Predictions of a model fitted to DFT for materials that may not exist (not simulated directly).

[ML-r²SCAN+rVV10] BaSiSb2 in I-42d: predicted band-gap deformation potential dE_g/d ln V = 3.77 eV